1. ordered Hf₀.₇₅Zr₀.₂₅Sb₀.₅P₀.₅ (P3m1, #156): ML-r2SCAN meta-GGA interband contribution to ε_2 at 5 eV 9.4
2. Cr2CoRh (Pmmm): ML-r2SCAN meta-GGA interband contribution to ε_2 at 5 eV 8.05
3. Pr2La2Al (C2/c): ML-r2SCAN meta-GGA interband contribution to ε_2 at 5 eV 4.72
4. zirconium indium gallium sulfide (Zr₆In₂GaS₃) (P3m1, #156): ML-r2SCAN meta-GGA interband contribution to ε_2 at 5 eV 7.87
5. Ni6SbSe5 (C2/m): ML-r2SCAN meta-GGA interband contribution to ε_2 at 5 eV 6.30
6. scandium molybdenum carbide (Sc₂Mo₂C₃) (C2/m, #12): ML-r2SCAN meta-GGA interband contribution to ε_2 at 5 eV 9.9
7. Ba-Hg-In compound Ba₃HgIn (P4mm, #99): ML-r2SCAN+rVV10 interband contribution to ε_2 at 5 eV 3.59
8. Cu5Ni4Ga (P4/mmm): ML-r2SCAN meta-GGA interband contribution to ε_2 at 5 eV 6.82
9. Hf2Fe4NiOsRh (P1): ML-r2SCAN meta-GGA interband contribution to ε_2 at 5 eV 10.4
10. Li-Pt-Be compound LiPt₃Be₂ (P4/mmm, #123): ML-r2SCAN meta-GGA interband contribution to ε_2 at 5 eV 6.20
11. Ca₄Al₆Fe₇Ni₂Pt₂ (Fmmm, #69): ML-r2SCAN meta-GGA interband contribution to ε_2 at 5 eV 5.36
12. calcium rhodium platinum silicide (Ca₂Rh₃PtSi₄) (P4̄m2, #115): ML-r2SCAN meta-GGA interband contribution to ε_2 at 5 eV 5.89
13. Ba₃Sr₄La₂Zn₈Sn₃ (Pmm2, #25): ML-r2SCAN meta-GGA interband contribution to ε_2 at 5 eV 5.20
14. Pu-Ru compound PuRu₃ (Pm3̄m, #221): ML-r2SCAN meta-GGA interband contribution to ε_2 at 5 eV 12.1
15. LaAu2 (P6/mmm): ML-r2SCAN meta-GGA interband contribution to ε_2 at 5 eV 7.20
16. Ta-Ni-Ir compound TaNiIr (Pnma, #62): ML-r2SCAN meta-GGA interband contribution to ε_2 at 5 eV 13.6